Estimated by a model fitted to DFT

The nearest-neighbour configuration of the Cu_Hf substitutional defect and the N-on-O substitution in monoclinic HfO2 was studied in surrogate HSE06 (remark: shallow levels aren't counted), where its transition level below conduction band (-2/-3) equals 2.74 eV.

The +2 state of the Be_C–V_C complex in C (space group Fd-3m) (diamond-cubic) was studied in ML-estimated r2SCAN, where its migration energy equals 5.36 eV.